Output of a DFT surrogate

[ML-r²SCAN] LaKSe2 (P21/m): isotopically pure average lattice thermal conductivity at 300 K (r2SCAN, BTE) = 2.5 W/m·K